Neural-network predictions for materials that may not exist

At the ML-r2SCAN with HSE06's shift level, amorphous Si70Li30 oxynitride with 72% N (remark: a learned potential made the glass; this method failed a lab check) shows an estimated optical band gap (Tauc) of 4.96 eV.
At the ML-r2SCAN+rVV10 with HSE06 band edges level, the rhombohedral InSe(0001)/tetragonal GeO2(101) interface shows a valence band discontinuity ΔEv (positive if higher in InSe) of 2.84 eV.
At the ML-r2SCAN with HSE06 band edges level, RuAl on a Si(110) substrate, with segregated P (remark: this method failed a lab check) shows an n-type Schottky barrier of 0.55 eV.
According to ML-r²SCAN, TlCuGa2Se2Cl4 (0 1 0) (No. 1) has a specific surface energy of 0.14 J m⁻².
At the ML-HSE level, the (112) surface of LaBO3 (Pnma) (from the bulk band edges) shows an ionization potential of 7.10 eV.
At the ML-DD-RSH-CAM level, a vacant S site in Li3LaS3 (No. 148) (remark: further charges may be stable) shows a (+/0) charge transition level above the VBM of 3.61 eV.
According to ML-HSE, Ba2ZnCoO4 (No. 152) has an estimated bandgap of 3.22 eV.
According to ML-r²SCAN, NiGa2Al6 (Immm) has a free-carrier plasma frequency of 5.04 eV.